{"compound": "Dy₂Se₅O₁₃", "space_group": "P1̄", "method": "ML-r²SCAN+rVV10", "effective mass of holes [mₑ]": 4.5}
{"compound": "CdK₂BrCl₃", "space_group": "I4mm", "method": "ML-r²SCAN+rVV10", "effective mass of holes [mₑ]": 1.74}
{"compound": "C₁₅H₁₃FN₂O", "space_group": "C2", "method": "ML-r²SCAN+rVV10", "effective mass of holes [mₑ]": 9.3}
{"compound": "WCa₂O₅", "space_group": "Cmcm", "method": "ML-r²SCAN", "effective mass of holes [mₑ]": 2.59}
{"compound": "C₂₈H₃₀N₄O₁₄S₂", "space_group": "P1̄", "method": "ML-r²SCAN+rVV10", "effective mass of holes [mₑ]": 10.5}
{"compound": "TaSi₄N₇", "space_group": "P6₃mc", "method": "ML-r²SCAN", "effective mass of holes [mₑ]": 1.56}
{"compound": "CdRb₃H₅", "space_group": "I4/mcm", "method": "ML-r²SCAN", "effective mass of holes [mₑ]": 1.23}
{"compound": "Ca2BN2F", "space_group": "Pnma", "method": "ML-r²SCAN", "effective mass of holes [mₑ]": 1.41}
{"compound": "AlCa₃Sb₃", "space_group": "Pnma", "method": "ML-r²SCAN+rVV10", "effective mass of holes [mₑ]": 0.42}
{"compound": "CaGdCsSe₃", "space_group": "Cmcm", "method": "ML-r²SCAN+rVV10", "effective mass of holes [mₑ]": 1.15}
{"compound": "ZnAu₂C₄N₄", "space_group": "C2/c", "method": "ML-r²SCAN", "effective mass of holes [mₑ]": 1.69}
{"compound": "PuYK₂O₄", "space_group": "P2/m", "method": "ML-r²SCAN", "effective mass of holes [mₑ]": 9.3}
{"compound": "GeAs₂F₁₂", "space_group": "I4/mcm", "method": "ML-r²SCAN+rVV10", "effective mass of holes [mₑ]": 4.5}
{"compound": "RhAg₆Re₂F₁₉", "space_group": "Cm", "method": "ML-r²SCAN", "effective mass of holes [mₑ]": 11.3}
{"compound": "TiLiCs₂H₄", "space_group": "Fddd", "method": "ML-r²SCAN", "effective mass of holes [mₑ]": 8.6}
{"compound": "BiPtF₇", "space_group": "P2₁/c", "method": "ML-r²SCAN", "effective mass of holes [mₑ]": 4.5}
{"compound": "LiCeO2", "space_group": "P21/c", "method": "ML-r²SCAN+U", "effective mass of holes [mₑ]": 29.4}
{"compound": "Sc3ZnGaSe7", "space_group": "P63", "method": "ML-r²SCAN+rVV10", "effective mass of holes [mₑ]": 0.76}
{"compound": "CaBaBr₂F₂", "space_group": "P4mm", "method": "ML-r²SCAN", "effective mass of holes [mₑ]": 2.47}
{"compound": "HgCaClOF", "space_group": "P2₁", "method": "ML-r²SCAN", "effective mass of holes [mₑ]": 3.6}
{"compound": "IrLiK₂Br₆", "space_group": "P3̄m1", "method": "ML-r²SCAN+rVV10", "effective mass of holes [mₑ]": 2.70}
{"compound": "RbBO2", "space_group": "C2/c", "method": "ML-r²SCAN+rVV10", "effective mass of holes [mₑ]": 8.0}
{"compound": "CsNaHAuF₆", "space_group": "P1", "method": "ML-r²SCAN+rVV10", "effective mass of holes [mₑ]": 12.1}
{"compound": "Zn₆Ti₃Eu₂SiO₁₆", "space_group": "P1̄", "method": "ML-r²SCAN", "effective mass of holes [mₑ]": 43}